Pd9Ni6YLa2 [P6/mmm] was studied in ML-DFT-r2SCAN, where its interband ε2 (3 eV) equals 12.6.

Within ML-DFT-r2SCAN, RhNi10FeTl2 [Cmcm] is found to have a hydrostatic bulk modulus of 160 GPa.

Within ML-DFT-r2SCAN, scheelite-type silver(I) perrhenate is found to have an electronic polarisability of 9.9 Å³ per formula unit.

Mg6GaN5 [P63/mcm] was studied in ML-DFT-r2SCAN, where its isochoric specific heat at 298 K equals 0.788 J/(g K).

cubic double perovskite WCaSr2O6 was studied in ML-DFT-HSE06, where its electronic polarisability equals 16.2 Å³ per formula unit.

Within ML-DFT-r2SCAN, AlLa2P3 [Imm2] is found to have a reflectance (550 nm) of 35.1 %.

melt-quenched amorphous Ti0.52Hf0.43Al0.05O1.975 was studied in ML-r2SCAN+rVV10 (remark: a learned potential made the glass), where its mean bond length equals 2.015 Å.

Within ML-r2SCAN+U, MnUO4 [Imma] is found to have a largest spin moment within a sphere of 4.15 μB.

Within ML-DFT-r2SCAN, AlPdCu3 [Cmcm] is found to have an interband ε2 (1.5 eV) of 13.4.

W6V2SN4O3 [P2] was studied in ML-DFT-r2SCAN, where its longitudinal sound speed equals 5.89 km/s.

Cr2BiSbO8 [Cmmm] was studied in ML-r2SCAN+U shifted to the HSE06 gap, where its efficiency of an ideal solar cell 0.5 μm thick by direct absorption equals 12.1 %.

Nd2Sn3P4 [Im-3m] was studied in ML-r2SCAN+rVV10, where its interband ε2 (5 eV) equals 8.6.

Na2LaTa2Nb8O8 [Pmm2] was studied in ML-DFT-r2SCAN, where its elastic constant (C66) equals 93.6 GPa.

BMn2O5 [Pbam] (evaluated at temperature T = 300 K) was studied in ML-r2SCAN+U, where its isochoric heat capacity equals 2.87 MJ/(m³ K).

Rh7Co [P-6m2] was studied in ML-DFT-r2SCAN, where its states at the Fermi level equals 1.23 per eV per atom.

Within ML-r2SCAN+rVV10, C2H10Ti2O6P2Zn2 [P21/c] is found to have a Poisson ratio of 0.271.

Within ML-r2SCAN+rVV10 shifted to the HSE06 gap, AlLaBa2S5 [Cmc21] is found to have a Abbe number of 16.3.

Within ML-r2SCAN and r2SCAN+rVV10, BeSrS2 [P21/c] is found to have an ionic permittivity of 6.2.

Within ML-r2SCAN+rVV10, Bi2Sn3N2 [Pmmm] is found to have a states at Fermi level with spin-orbit coupling of 0.223 per eV per atom.

Within ML-r2SCAN+rVV10, a film of sulvanite-type copper tantalum telluride (110) on tetragonal barium titanate (110) is found to have an interface dipole of 0.65 eV.

Within ML-DFT-r2SCAN, GaTi10Sm3C10 [P4mm] is found to have a reflectance (650 nm) of 45.6 %.

Co3Si5 [Cmcm] was studied in ML-DFT-r2SCAN, where its sunlight absorbed by an opaque piece equals 53.2 %.

Within ML-r2SCAN+rVV10, Cu3P2S8 [Amm2] is found to have a least unscreened plasma energy over polarisations of 0.69 eV.

Within ML-r2SCAN + spin-orbit coupling, CaGeP2 [C2/c] is found to have a conduction spin splitting of 0.0 meV.

Y10Al6Fe9Si3B2 [P63/mmc] was studied in ML-DFT-r2SCAN, where its elastic constant (C11) equals 165 GPa.

a film of tetragonal yttrium disilicide (103) on L12 NbRh3(111) was studied in ML-r2SCAN+rVV10, where its contact potential equals -0.67 eV.

Al2SiTe [Cm] was studied in ML-DFT-r2SCAN, where its reflectance below the gap equals 0.265.

Within ML-r2SCAN + spin-orbit coupling, AgY2LiBa2Se6 [P-1] is found to have a valence spin splitting coefficient α of 0.0000 eV Å.

PtPd3Li2 [C2/m] was studied in ML-DFT-r2SCAN, where its reflectance (dip in reflectance) equals 55.5 %.

Within ML-DFT-r2SCAN, CaRu3Co2 [P6/mmm] is found to have a longitudinal sound speed of 5.41 km/s.

FeAgCa2 [Fm-3m] was studied in ML-DFT-r2SCAN, where its absorption of a small sphere in water (700 to 1350 nm) equals 6.24 μm²/μm³.

Ga2Pt2La7 [Cmmm] was studied in ML-DFT-r2SCAN, where its mean interband ε2 from 800 to 2500 nm equals 46.1.